Surrogate-model predictions

estimated HSE06 run on m-HfO2, interstitial Mn atom with the Na interstitial as its nearest neighbour (remark: shallow levels aren't counted) finished: transition level above valence band (+3/+2) = 2.49 eV
ML-HSE06 run on HfZrO4 (Pc), Ag on Zr's site next to Mg on Hf's site, an ordered alloy (remark: shallow levels aren't counted) finished: +1/0 thermodynamic level (from VBM) = 0.6 eV